SrClF$_2$ (C2/m) by ML-r²SCAN+rVV10 → estimated least direct gap 3.19 eV
Sn$_6$Ru$_7$Zr$_4$ (Im-3m) by ML-r2SCAN meta-GGA → sunlight absorbed by an opaque piece 45.5 %
Ga$_2$CaAs$_2$O$_7$ (R32) by ML-HSE06 hybrid DFT → estimated least direct gap 5.47 eV
Mg3Ga3Si2Sn (P3121) by ML-r2SCAN meta-GGA → absorption of a small sphere in water (400 to 700 nm) 7.50 μm²/μm³
ordered Sr$_3$As$_{0.5}$Sb$_{1.5}$ (R3) by ML-r²SCAN+rVV10 → widest phonon gap 5 cm-1
TiMn$_2$Zn$_5$AsPd$_{11}$ (P-6m2) by ML-r2SCAN meta-GGA → permittivity at 633 nm (ε1) -2.7
SnRh$_6$Mo (P4/mmm) by ML-r2SCAN meta-GGA → Debye temperature 451 K
Rb2SnAs2S6 (P-3) by ML-r²SCAN+rVV10 → isochoric specific heat at 298 K 0.399 J/(g K)